Approximate values: calculated results with some random noise added.

Checked the approximate r2SCAN (Ansatz, on a learned potential's structure, mesh ang: 32) mean segregation energy ΔE_seg per point defect for a Σ7(123) grain boundary in Ir with S for its tight atom and got about 0.1 eV.
Note that the approximate r²SCAN Gibbs free energy of grain boundary segregation for C in Mo at 500 K is about -2.00 eV.
The short answer is that the approximate HSE06 Eb (neutral defects, positive if bound) for Al on Si's site next to Cl on C's site in 4H-SiC (P63mc) is about 3.85 eV.
For interstitial K (K_i) diffusion in zircon-type ZrSiO4 (q=+1), we find the approximate r²SCAN Em (3D, upper bound) to be 1.93 eV.
The approximate HSE06 result for the Eb (Fermi level at the conduction band minimum, positive if bound) of the Zr–Al complex (Zr_Si–Al_Si) in quartz (SiO2) (P3221) is about -0.1 eV.
For the Pm-3m SrTiO3 (110)/I41/amd ScVO4 (101) interface, the approximate r2SCAN+rVV10 with HSE06 band edges Ec(SrTiO3) - Ec(ScVO4) is about -0.4 eV.
The Gibbs free energy of grain boundary segregation for nitrogen in gold at 650 K, according to approximate r²SCAN, is -0.6 eV.
With the approximate r²SCAN functional, the E_form(vacancy) for Mo migration by the vacancy mechanism in Cu (Fm-3m, fcc, on Cu's site, paired with a vacancy of Cu) works out to about 1.21 eV.
The entry for the N–Al complex (N_O–Al_Zr) in monoclinic ZrO2 records the approximate HSE06 metastable (+2/+1) CTL above the VBM as about 2.9 eV.
Note on 1L-InSe/1L-WSe2: Ec(InSe) - Ec(WSe2) with approximate r2SCAN+rVV10 with HSE06 band edges is about -0.9 eV.
For reference, the approximate HSE06 change in the band offsets of Al0.5Ga0.5As relative to GaAs for Sc replacing Al or Ga at the interface of Al0.5Ga0.5As grown on GaAs(001) (2D concentration of 1.56×10¹⁴ atoms per cm²) is 0.0 eV.
Approximate r2SCAN+rVV10 with HSE06 band edges Ev(HfNBr) - Ev(PbI2) for PbI2 on HfNBr (remark: this method failed a lab check: barrier for holes): -0.23 eV.
For the Li–B complex (Li_Be–B_Be) in alpha-BeO, the approximate r²SCAN (0/−2) CTL above the VBM is about 6.89 eV.
As for N substituting for Si at the interface between GaP and the Si(001) substrate (2D concentration of 1.69×10¹⁴ atoms per cm²) (remark: another sort of site lies lower), the E_seg (from bulk Si) with approximate HSE06 comes out at -0.54 eV.
According to approximate r2SCAN (VASP, relaxed, k points: 4, spin orbit: False), the energy change on segregation from the bulk for Sb for Ge in plane 3 (site 4, with 1 Ti, 1 Ge and 3 Si as neighbours) at a contact of amorphous Ti0.33(Si,Ge)0.67 on Si0.5Ge0.5, sample 4 equals about -0.3 eV.
Next is 4H-SiC (000-1) contacted by PtTe2 (remark: this method failed its lab check), where approximate r2SCAN with HSE06 band edges puts the φBp at about 1.83 eV.
